{"formula": "sodium silver gold oxide Na2AgAuO2", "sg": "Fmmm, #69", "case": "(100) face", "xc": "ML-DFT-r2SCAN", "ionization energy [eV]": 3.95}
{"formula": "Al4TiO8", "sg": "F-43m", "case": "(100) surface", "xc": "ML-DFT-r2SCAN", "ionization energy [eV]": 6.90}
{"formula": "NaAgSc2Se4", "sg": "P-3m1", "case": "(02-21) surface", "xc": "ML-r2SCAN+rVV10", "ionization energy [eV]": 5.29}
{"formula": "lithium calcium yttrium telluride LiCa2YTe4", "sg": "P2/m, #10", "case": "(111) face", "xc": "ML-r2SCAN+rVV10", "ionization energy [eV]": 4.97}
{"formula": "aluminum oxide Al6O7", "sg": "C2, #5", "case": "(001) face", "xc": "ML-r2SCAN+U+rVV10", "ionization energy [eV]": 5.21}
{"formula": "GaB15N8P8(201) surface", "sg": "C2, #5", "xc": "ML-DFT-r2SCAN", "ionization energy [eV]": 5.29}
{"formula": "Lu2Mg3O6", "sg": "R3m", "case": "(01-18) surface", "xc": "ML-DFT-r2SCAN", "ionization energy [eV]": 4.89}
{"formula": "KYP2S6(100) surface", "sg": "P2_1/c, #14", "xc": "ML-r2SCAN+rVV10", "ionization energy [eV]": 5.92}
{"formula": "MgSnAsP(010) surface", "sg": "Cc, #9", "xc": "ML-DFT-r2SCAN", "ionization energy [eV]": 5.54}
{"formula": "CrPtO2(OH)2", "sg": "P21/c", "case": "(10-1) surface", "xc": "ML-r2SCAN+rVV10", "ionization energy [eV]": 5.23}
{"formula": "Mo2Te3Po(001) surface", "sg": "Cmce, #64", "xc": "ML-r2SCAN+rVV10", "ionization energy [eV]": 4.86}
{"formula": "Ge8Se7S(110) surface", "sg": "Cc, #9", "xc": "ML-r2SCAN+rVV10", "ionization energy [eV]": 5.16}
{"formula": "barium tantalum oxide Ba4Ta2O9", "sg": "P2_1/c, #14", "case": "(100) face", "xc": "ML-r2SCAN+U", "ionization energy [eV]": 3.98}
{"formula": "MgBeGe2Pd3O12(010) surface", "sg": "P2_1/c, #14", "xc": "ML-DFT-r2SCAN", "ionization energy [eV]": 7.20}
{"formula": "cesium manganese sulfide Cs2MnS2", "sg": "Ibam, #72", "case": "(120) face", "xc": "ML-r2SCAN+rVV10", "ionization energy [eV]": 2.19}
{"formula": "La2TiO5", "sg": "C2/m", "case": "(201) surface", "xc": "ML-DFT-r2SCAN", "ionization energy [eV]": 5.85}